Machine-learning estimates, not calculations

formula, functional, remark, result
tetragonal PrOI (001) on a tetragonal Ca3BN3 (110) substrate, surrogate r2SCAN+rVV10, -, work per unit area to separate the interface into two free surfaces 0.29 J/m^2
β-BeO2H2 (001) on a tetragonal BPO4 (100) substrate, surrogate r2SCAN+rVV10, -, work per unit area to separate the interface into two free surfaces 0.64 J/m^2
cubic CoGa (111) on a hexagonal NiAs (10-10) substrate, surrogate r2SCAN+rVV10, -, work per unit area to separate the interface into two free surfaces 2.91 J/m^2
orthorhombic P (010) on a cubic PbSe (100) substrate, surrogate r2SCAN+rVV10, -, work per unit area to separate the interface into two free surfaces 0.41 J/m^2
α-Ga (111) on a hexagonal HfB2 (11-20) substrate, surrogate r2SCAN+rVV10, -, work per unit area to separate the interface into two free surfaces 3.01 J/m^2
orthorhombic Si2N2O (100) on a tetragonal FeF2 (101) substrate, surrogate r2SCAN+rVV10, -, work per unit area to separate the interface into two free surfaces 2.54 J/m^2
Cmmm BiTi8O7(010) on Immm Ti3B4(001), surrogate r2SCAN+rVV10, -, work per unit area to separate the interface into two free surfaces 2.88 J/m^2
anti-ThCr2Si2-type La2BiO2 (103) on a body-centered tetragonal In (001) substrate, surrogate r2SCAN+rVV10, -, work per unit area to separate the interface into two free surfaces 0.78 J/m^2
P63/mmc Ti3AlC2(0001) on Cmc21 Al4CO4(110), surrogate r2SCAN+rVV10, this method failed a lab check: work of separation, work per unit area to separate the interface into two free surfaces 1.81 J/m^2
mullite-type Bi2Al4O9 (010) on a rhombohedral SrCN2 (01-12) substrate, surrogate r2SCAN+rVV10, -, work per unit area to separate the interface into two free surfaces 0.45 J/m^2
Ce (001) deposited on zircon-type YPO4 (100), surrogate r2SCAN+rVV10, this method failed a lab check: a work of adhesion's change between two substrates, reversible work per unit area to separate the interface into two free surfaces 1.19 J/m^2
Fe (110) deposited on FeB-type TiB (101), surrogate r2SCAN+rVV10, "this method has passed no lab check, and failed one on pairs that react", reversible work per unit area to separate the interface into two free surfaces 4.44 J/m^2